Estimates for ideal, clean interfaces

Al(111) on ZrSiO4(100) (zircon structure) was studied in ML-estimated r2SCAN+rVV10 (remark: this method failed a lab check: a work of adhesion's change between two substrates), where its work of separation equals 0.88 J/m².
TiSi₂(001) (Fddd) on a tetragonal Ba₂Nb₅O₉(001) substrate was studied in ML-estimated r2SCAN+rVV10, where its work of separation equals 1.82 J/m².
hexagonal YCu₅(10-10) on a rhombohedral CrBr₃(0001) substrate was studied in ML-estimated r2SCAN+rVV10 (remark: this method failed a lab check: work of separation), where its work of separation equals 0.49 J/m².
trigonal Ti₂O(10-10) on a tetragonal Mo₃B₂(100) substrate was studied in ML-estimated r2SCAN+rVV10, where its work of separation equals 5.24 J/m².
δ-TaNi₃(100) on a monoclinic MoTe₂(001) substrate was studied in ML-estimated r2SCAN+rVV10, where its work of separation equals 1.63 J/m².
Within ML-estimated r2SCAN+rVV10, Re(0001) in contact with B-terminated CuAl2-structured W₂B(001) (remark: this method has passed no lab check, and failed one on pairs that react) is found to have a work of separation of 5.37 J/m².
Within ML-estimated r2SCAN+rVV10, hexagonal Ta₅N₆(0001) on a cubic RbCl(110) substrate (remark: this method failed a lab check: work of separation) is found to have a work of separation of 0.87 J/m².
Within ML-estimated r2SCAN+rVV10, tetragonal CoPt(101) on a tetragonal Nb₃B₂(111) substrate is found to have a work of separation of 4.6 J/m².
Within ML-estimated r2SCAN+rVV10, Ga(010) in contact with aluminium diboride-structured MgB₂(10−11) (remark: this method has passed no lab check, and failed one on pairs that react) is found to have a work of separation of 2.04 J/m².
orthorhombic Cu₂SnTe₃(121) on a cubic ThN(100) substrate was studied in ML-estimated r2SCAN+rVV10, where its work of separation equals 1.61 J/m².
Within ML-estimated r2SCAN+rVV10, α-Ti₃SiC₂(0001) on a cubic ZnSe(111)A substrate (remark: this method failed a lab check: work of separation) is found to have a work of separation of 2.65 J/m².
cubic CoSi(100) on a WC-type ZrTe(10-10) substrate was studied in ML-estimated r2SCAN+rVV10, where its work of separation equals 1.07 J/m².
cubic LaPb₃(110) on an orthorhombic Ni₂Si(100) substrate was studied in ML-estimated r2SCAN+rVV10, where its work of separation equals 2.42 J/m².
Be(0001) in contact with wurtzite-structured GaN(10−10) was studied in ML-estimated r2SCAN+rVV10 (remark: this method failed its lab check), where its work of separation equals 1.92 J/m².
Within ML-estimated r2SCAN+rVV10, L12 ScRh₃(111) on a hexagonal WN(0001) substrate is found to have a work of separation of 6.34 J/m².
Fm-3m Pd(110) on P63/mmc Co(0001) was studied in ML-estimated r2SCAN+rVV10, where its work of separation equals 3.45 J/m².